Estimated by a model fitted to DFT

[ML-predicted r2SCAN] SiC (F-43m), As substituting C and migrating via a C vacancy in the +1 charge state, 3C: migration barrier = 5.62 eV